{"compound": "Na8AlIn7Ge24Se40", "space_group": "R3m, #160", "method": "ML-r²SCAN + spin-orbit coupling", "conduction-band spin splitting Δ_c [meV]": 0.1}